Estimates from a network trained on simulations (not calculations).

Cu$_{2}$MgSnS$_{4}$ in I$\bar{4}$2m, #121
functional: ML-DFT (r2SCAN)
bulk modulus B$_{0}$: 71 GPa

GdLu$_{7}$Te$_{3}$O$_{22}$ in C2/c, #15
functional: ML-DFT (r2SCAN)
effective hole mass: 5 m0

amorphous SiO$_{2}$/HfO$_{2}$ gate stack with 75% V–25% Bi oxide dipole layer
functional: ML-DFT (r2SCAN)
remark: a learned potential made the glass; this method failed a lab check; the HfO2 is largely crystalline
V$_{t}$ shift: -0.37 V

BaGd$_{2}$NiO$_{5}$ in Immm, #71
functional: ML-r²SCAN+U and HSE06
static k value: 25